Learned estimates of DFT results.

With ML-DFT-r2SCAN, we obtain for Mn3Al2Ga(10-12) (P-3m1, no. 164) a vacuum work function of 4.5 eV.
With ML-DFT-r2SCAN, we obtain for ZrGa2(102) (I41/amd, no. 141) a vacuum work function of 4.2 eV.
Calculations on Sn3B2(301) (P4/mbm, no. 127) with ML-DFT-r2SCAN yield a vacuum work function of 4.3 eV.
Calculations on V3Co2Be(10-10) (P-3m1, no. 164) with ML-DFT-r2SCAN yield a vacuum work function of 4.1 eV.
Calculations on HfZrTi6N8(221) (Fm-3m, no. 225) with ML-DFT-r2SCAN yield a vacuum work function of 2.9 eV.
With ML-DFT-r2SCAN, we obtain for ScSn2(111) (Fddd, no. 70) a vacuum work function of 4.1 eV.
Calculations on MgHf3O(221) (Pm-3m, no. 221) with ML-r2SCAN+rVV10 yield a vacuum work function of 3.9 eV.
With ML-DFT-r2SCAN, we obtain for Si12Sn3GeMo2Au6(151) (Cmmm, no. 65) a vacuum work function of 4.6 eV.
Calculations on Nb6Si(21-31) (R-3m, no. 166) with ML-DFT-r2SCAN yield a vacuum work function of 3.8 eV.
Calculations on the (100) surface of HfNi12As3 (Im-3m) with ML-DFT-r2SCAN yield a vacuum work function of 4.6 eV.
With ML-DFT-r2SCAN, we obtain for the (001) surface of Ni3CoO7 (P-1) a vacuum work function of 6.4 eV.
Calculations on Y3GaN(210) (Pm-3m, no. 221) with ML-DFT-r2SCAN yield a vacuum work function of 3.0 eV.
With ML-DFT-r2SCAN, we obtain for Ca2MnSi2(013) (Immm, no. 71) a vacuum work function of 3.2 eV.
With ML-DFT-r2SCAN, we obtain for ZrNb5C6(20-1) (C2/m, no. 12) a vacuum work function of 3.4 eV.
With ML-r2SCAN+rVV10, we obtain for the (100) surface of KMnBi2 (P4/nmm) a vacuum work function of 3.4 eV.
Calculations on Nd6Cr3Sb8F2(001) (P-1, no. 2) with ML-r2SCAN+rVV10 yield a vacuum work function of 4.0 eV.